Neural-network predictions for materials that may not exist:

InAs/CdS heterojunction on InP(001) by ML-HSE06+SOC (remark: this method failed a lab check) => ΔEv (InAs relative to CdS) 1.48 eV
β-Al0.25In0.5Ga1.25O3/β-Al0.75In0.5Ga0.75O3 heterojunction on β-Ga2O3(−201) by an ML model of a dielectric-dependent hybrid+SOC (remark: this method failed a lab check) => ΔEv (β-Al0.25In0.5Ga1.25O3 relative to β-Al0.75In0.5Ga0.75O3) 0.08 eV
Ru2P on β-Ga2O3(001) by ML-DFT-r2SCAN => specific interfacial energy 1.66 J m⁻²
C20H16Br2CuN8O2 (space group Pm, #6) by ML-r²SCAN+rVV10 => electron effective mass 14.8 m_0
DyGeBi (space group Cmcm, #63) by ML-DFT (LDA) => E_form -0.69 eV atom⁻¹
YTiS2 (space group Cmm2, #35) by ML-r²SCAN+rVV10 => G-modulus 69 GPa
monolayer α-In2Se3 (tetrahedral In down) on an IrO2(110) electrode by ML-r²SCAN+rVV10 with HSE06 band edges (remark: this method failed a lab check) => n-type Schottky barrier 0.74 eV
Li(CH3)B3H8 (space group Cc) by ML-r²SCAN+rVV10 => K0 11.0 GPa
amorphous P95Nb3Ba2 oxide by ML-r²SCAN+rVV10 (remark: a learned potential made the glass) => mass density (ρ) 2.69 g/cm^3
(110) LiGaTe2 surface (space group I-42d, #122) by ML-r²SCAN+rVV10 => surface energy 0.44 J m⁻²
monolayer HfS2 on Rh(110) by ML-r²SCAN+rVV10 => unrelaxed interfacial cleavage energy 2.09 J m⁻²
a-Hf0.62Ge0.3Ti0.06Al0.02Ox by ML-r²SCAN+rVV10 (remark: a learned potential made the glass) => formation energy per atom (E_form) -3.08 eV atom⁻¹
Li3Mg2SbO6 (space group C2/m, #12) by ML-DFT-r2SCAN => electron effective mass 0.53 m_0
ZnGaAl2SiN5 (space group P21, #4), Hf_Ga center by an ML model of the study of a defect (r²SCAN, against HSE06's band edges, with one trapped carrier's self-interaction removed) (remark: further charges may be stable) => energy of formation of the defect with the Fermi energy at the gap centre, in the growth limit that favours it 0.94 eV
K6Eu3Mn5V4O22 (space group I4/mmm), (105) surface by ML-r²SCAN+U => surface energy 0.81 J m⁻²
cubic CsPbCl3(110) with a fcc Al(110) overlayer by ML-r²SCAN+rVV10 with HSE06 band edges (remark: this method failed a lab check) => n-type Schottky barrier 0.34 eV
(001) NpTa2Mn2Zn3P5 surface (space group C2/m, #12) by ML-DFT-r2SCAN => electron work function 4.23 eV
Li2Cu2ZrSe4 (space group P23, #195) by ML-r²SCAN and r²SCAN+rVV10 => static relative permittivity 10.0
amorphous Nb10Se77Te13 by ML-DFT-r2SCAN (remark: a learned potential made the glass) => static relative permittivity 14.0
BaGaO3 (space group Cmcm, #63) by ML-DFT-HSE06 => predicted band gap Eg 3.56 eV
ZnP2O6 (space group C2/c), neutral Zn vacancy, Zn-rich by ML-DFT-r2SCAN => formation enthalpy 8.52 eV
P63/mmc Cr2AlC(10-10) on R-3m YOF(0001) by ML-r²SCAN+rVV10 with HSE06 band edges (remark: this method failed a lab check) => n-type Schottky barrier 2.33 eV
(210) Ca3La2Ge5 surface (space group Pnma, #62) by ML-DFT-r2SCAN => surface energy 0.82 J m⁻²
In3AlAs4 (space group P-43m), Mg on Al's site by ML-r²SCAN+rVV10 with HSE06 band edges (remark: further charges may be stable) => (0/−1) level relative to the valence band maximum 0.04 eV